Approximate values: calculated results with some random noise added.

According to approximate HSE06, the metastable (-3/-2) triple acceptor level below the conduction band for the Ge-Ge pair (GeAl–GeAl) in alpha-Al₂O₃ equals about -0.27 eV.
Method: approximate r²SCAN; property: metastable (-3/-2) triple acceptor level above the valence band; structure: the Sr-Lu pair (SrHf–LuHf) in m-HfO₂; value: about 0.9 eV.
Based on approximate r²SCAN, the (0 0 1) in-plane migration barrier for migration of the Co interstitial in AlN (charge state 0, unpaired electrons: 1) (remark: The lowest form's or the saddle's largest moves, in the smaller cell and then in HSE06, add up to over 0.8 Å, so HSE06's value is less sure) is estimated at about 0.92 eV.
The approximate r2SCAN+rVV10 with HSE06 band edges result for the hole barrier from the film into the substrate of orthorhombic CdP₂ (100) covered by monoclinic As₂Te₃ (001) is 0.28 eV.
This section concerns As for Ge in plane 2 (site 2, with 4 Ge as neighbours) at a contact of amorphous Ti0.50Ge0.50 on Ge, sample 1, whose n-SBH change in approximate r2SCAN (VASP, unrelaxed, k points: 4) is about -0.34 eV.
For the vacancy-Sc pair (VO–ScHf) in monoclinic HfO₂, the lowest total energy found for defects 4.77 Å apart minus that of the nearest pair in the +1 charge state at the approximate r²SCAN level of theory is about 0.64 eV.
With approximate r2SCAN+rVV10 with HSE06 band edges, the electron barrier from the substrate into the film for rhombohedral Bi₂Te₂S (0001) covered by orthorhombic Bi₂Al₄O₉ (010) is 2.63 eV.
The work per unit area to separate the interface without relaxation obtained with approximate r²SCAN for crystalline NbTaC2 on amorphous HfSiO4 with 2 O/nm² between them (remark: a learned potential made the glass) is 1.7 J/m².
Method: approximate r2SCAN+rVV10 with HSE06 band edges; property: electron barrier from the bottom layer into the top layer; structure: antimonene on ZnPS3; value: about 0.25 eV.
The approximate r²SCAN data give the upper limit of the migration energy for three-dimensional diffusion for migration of the W interstitial in AlN (charge state +2, unpaired electrons: 2) as about 2.21 eV.
The approximate r²SCAN functional places the lowest total energy found for defects 4.51 Å apart minus that of the nearest pair in the 0 charge state for the Zn-Si pair (ZnGa–SiGa) in InGaZnO₄ (No. 10, atomically ordered alloy) at about 0.00 eV.
Q: What is the approximate HSE06 segregation energy from bulk GaAs for the fluorine interstitial at the interface between In₀.₅Ga₀.₅P and the GaAs(001) substrate (1.56×10¹⁴ cm⁻²)? A: about -0.20 eV.
According to approximate HSE06, the (+5/+7) transition level below the conduction band for the H-C pair (Hᵢ–C_O) in monoclinic ZrO₂ (remark: C_O–H_i(+7) may not be converged; C_O–H_i(+5) may not be converged) equals 2.85 eV.
If you need the segregation energy from bulk In₀.₂₅Ga₀.₇₅As for Mg in place of Ga or In at the interface of In0.25Ga0.75As on GaAs(001) (0.78×10¹⁴ per cm²), approximate r²SCAN gives about 0.00 eV.
Approximate r²SCAN | the Zr-Zr pair (ZrHf–ZrHf) in monoclinic HfO₂ | lowest total energy found for defects 4.54 Å apart minus that of the nearest pair in the 0 charge state | 0.20 eV
